Surrogate-model predictions

crystal	symmetry	system	method	remark	result
monoclinic HfO2	P21/c	K_Hf-Ti_Hf pair	surrogate HSE06	-	binding energy for K_Hf(+1) + Ti_Hf(0) → K_Hf–Ti_Hf(+1) 0.88 eV
In2O3	-	interstitial Ru in the 0 charge state, bixbyite	estimated r2SCAN	-	activation energy for migration 1.88 eV
HfSiO4	I41/amd	nearest-neighbor pair of substitutional La on the Hf sublattice and substitutional Cd on the Si sublattice	estimated HSE06	shallow levels aren't counted	ε(-2/-3) referenced to the valence band edge 2.28 eV
anatase TiO2	-	complex of interstitial copper and interstitial manganese	ML-HSE06	shallow levels aren't counted	thermodynamic +1/0 level above the valence band 3.65 eV
wurtzite AlN	P63mc	Ta-on-Al substitution paired with one O atom in place of a host N atom at nearest-neighbour distance	ML-HSE06	shallow levels aren't counted	transition level above valence band (+3/+2) 2.64 eV
4H-SiC	-	1NN complex of an interstitial O atom with an interstitial K atom	surrogate HSE06	-	binding energy of the complex formed via K_i(+1) + O_i(-2) → K_i–O_i(-1) 1.49 eV
β-Si3N4	-	silicon vacancy paired with interstitial sodium	ML-estimated HSE06	shallow levels aren't counted	-2/-3 transition level relative to the CBM (downward) 3.3 eV
germanium	-	Re_Ge substitution beside a rhenium atom occupying a germanium site	ML-predicted HSE06	shallow levels aren't counted	energy of the +2/+1 transition above the valence band top 0.32 eV
corundum (Al2O3)	-	vacancy of Al next to interstitial C	ML-estimated HSE06	-	binding energy (positive if they attract) (v_Al(-3) + C_i(0) → v_Al–C_i(-3)) 1.16 eV
monoclinic ZrO2	P21/c	O monovacancy adjacent to one Na atom in place of a host Zr atom	surrogate HSE06	-	binding energy with pair and constituents neutral 7.31 eV
CuAu-I ordered InGaAs2	P-4m2	Nb at a site normally held by In and a single Al atom replacing Ga on neighbouring sites, an ordered alloy	estimated HSE06	shallow levels aren't counted	energy of the +2/0 transition above the valence band top 0.29 eV
silicon	-	Au on Si's site next to interstitial Be	ML-HSE06	-	complex binding energy for total charge -1 1.24 eV